Within ML-DFT (r2SCAN), Sc3AsTe2 [C2/m] is found to have a 33 component of the elastic stiffness tensor in Voigt notation of 122 GPa.
Within ML-r²SCAN+U, NaCeNiF6 [P-31c] is found to have a 33 component of the elastic stiffness tensor in Voigt notation of 75 GPa.
the manganese tantalum oxide MnTa<sub>3</sub>O<sub>6</sub> [C2/m, No. 12] was studied in ML-DFT (r2SCAN), where its 33 component of the elastic stiffness tensor in Voigt notation equals 327 GPa.
Within ML-DFT (r2SCAN), the Hf-Au-Cu compound HfAuCu<sub>2</sub> [Cmcm, No. 63] is found to have a 33 component of the elastic stiffness tensor in Voigt notation of 249 GPa.
Within ML-DFT (r2SCAN), the Ni-Ga compound NiGa<sub>2</sub> [P4/mmm, No. 123] is found to have a 33 component of the elastic stiffness tensor in Voigt notation of 259 GPa.
Nb3InBi [P-6m2] was studied in ML-DFT (r2SCAN), where its 33 component of the elastic stiffness tensor in Voigt notation equals 182 GPa.
SrZr<sub>4</sub>Al<sub>3</sub>Ni<sub>3</sub>Au<sub>3</sub> [P4/mmm, No. 123] was studied in ML-DFT (r2SCAN), where its 33 component of the elastic stiffness tensor in Voigt notation equals 149 GPa.
the Ta-W-Ni compound TaW<sub>4</sub>Ni<sub>4</sub> [I4/mmm, No. 139] was studied in ML-DFT (r2SCAN), where its 33 component of the elastic stiffness tensor in Voigt notation equals 452 GPa.